KBSe2 (I-42d) was studied in ML-r2SCAN+rVV10, where its predicted band gap equals 2.54 eV.

The (0001) surface of Rh5GeIn6 (P-3m1) was studied in ML-DFT (r2SCAN), where its Cl adsorption energy (r2SCAN) equals -0.80 eV.

Within ML-HSE06 + SOC, the In0.4375Ga0.5625As/In0.6875Ga0.3125As0.1875P0.8125 interface on InP(001) (remark: this method failed a lab check) is found to have a band offset VBM(In0.4375Ga0.5625As) − VBM(In0.6875Ga0.3125As0.1875P0.8125) of 0.27 eV.

The (101) face of LiBeSb (P4/nmm) (from the bulk band edges) was studied in ML-hybrid DFT (HSE06), where its ionization energy equals 3.48 eV.

Within ML-r2SCAN with hybrid band edges, InAs with an a-SiO0.8N0.8 overlayer (remark: a learned potential made the glass; this method failed a lab check) is found to have a conduction band discontinuity (barrier for electrons) of 4.18 eV.

CaMgTeP8Se (Pmn21) was studied in ML-r2SCAN+rVV10, where its electron effective mass m* equals 0.66 m0.

Ag migration by the vacancy mechanism in AgBe2GaS4 (Pmn21) (charge: 1, path: the easiest) was studied in ML-r2SCAN on a learned potential's paths, where its diffusion energy barrier equals 1.02 eV.

B4IrO8 (C2/c) was studied in ML-DFT (r2SCAN), where its high-frequency dielectric constant equals 4.89.

Mg_i diffusion in MgAu5P (P4/mmm) (path: the easiest) was studied in ML-r2SCAN on a learned potential's paths, where its diffusion energy barrier equals 0.80 eV.

Within ML-DFT (r2SCAN), amorphous Ge49S8Se43 (remark: a learned potential made the glass) is found to have an εs of 19.5.

Ge0.9375Sn0.0625/In0.8125Al0.1875As on In0.875Al0.125P(001) was studied in ML-HSE06 + SOC (remark: this method failed a lab check), where its band offset VBM(Ge0.9375Sn0.0625) − VBM(In0.8125Al0.1875As) equals 0.61 eV.

The (011) face of Ba2LaIn4B4N4 (Pmc21) was studied in ML-DFT (r2SCAN), where its surface energy γ equals 0.69 J/m2.

Paired Tb-on-Sn and Sn-on-Tb antisites in B1 Sn3 Tb1 (Pm-3n) (charge: 0) was studied in ML-DFT (r2SCAN), where its site-exchange energy for two neighboring atoms equals 1.76 eV.

Within ML-r2SCAN+rVV10, tetragonal ZrO2(100) deposited on cubic SrTl(111), lattice match 2 (remark: this method failed a lab check) is found to have a work of separation per unit area of 1.44 J/m2.

Vanadium incorporated on the Cd sublattice in Cd4BeSe5 (I-4) was studied in ML-r2SCAN+rVV10 with HSE06 band edges (remark: further charges may be stable), where its trap level Et − Ev (0/+1) equals 1.39 eV.

Within ML-r2SCAN+U, C12H17N3O2 (Imm2) (remark: without LO-TO splitting) is found to have a highest phonon wavenumber at q = 0 (without LO–TO splitting) of 3243 cm^-1.

Within ML-r2SCAN and HSE06, CaHf15O31 (P1) is found to have a low-frequency dielectric constant of 18.2.

Within ML-hybrid DFT (HSE06), K4SnBr6 (Fmmm) is found to have a predicted band gap of 3.80 eV.

PbTi2O5 (Pmmn) was studied in ML-DFT (r2SCAN) (remark: without LO-TO splitting), where its highest phonon wavenumber at q = 0 (without LO–TO splitting) equals 903 cm^-1.

CsRbPdSe2 (Imm2) was studied in ML-r2SCAN+rVV10, where its predicted band gap equals 1.07 eV.

BaY2O4 (Pnma) was studied in ML-r2SCAN, quasi-harmonic to first order, where its direction-averaged linear expansion coefficient αL(300 K) computed with the r2SCAN functional equals 9.7 ×10⁻⁶ K⁻¹.

Within ML-DFT (r2SCAN), Zr2SnNb4 (Cmcm) is found to have a ρ(300 K) of 98 μΩ·cm.

Within ML-DFT (r2SCAN), the (11-2) face of YB3O6 (C2/c) (from the bulk band edges) is found to have an ionization energy of 7.32 eV.

Within ML-DFT (PBEsol), the (210) face of Lu3B2 (P4/mbm) is found to have a surface energy γ of 1.52 J/m2.

Within ML-r2SCAN+rVV10, BaSr2SnS4 (I222) is found to have a hole effective mass mh* of 0.78 m0.

Within ML-DFT (r2SCAN), MgPdO3 (R3c) is found to have an electron effective mass m* of 1.47 m0.

The (10-14) face of LuAlF6 (R-3) was studied in ML-DFT (r2SCAN), where its surface energy γ equals 0.95 J/m2.

RuP (P213) was studied in ML-DFT (r2SCAN), where its electron effective mass m* equals 1.73 m0.

a film of crystalline Ir3Mo on a-ZrO2 was studied in ML-DFT (r2SCAN) (remark: a learned potential made the glass; this method failed a lab check), where its effective work function of the metal on the dielectric equals 4.70 eV.

Within ML-DFT (r2SCAN), the (131) face of Sc3Ag2Zn4 (C2/m) is found to have a WF of 3.82 eV.

Within ML-r2SCAN with hybrid band edges, GaN with an a-Al0.7Si0.3ON0.43 overlayer (remark: a learned potential made the glass; this method failed a lab check) is found to have a conduction band discontinuity (barrier for electrons) of 2.58 eV.

The (21-1) face of Ni2UO5 (P21/c) was studied in ML-DFT (r2SCAN), where its ionization energy equals 5.95 eV.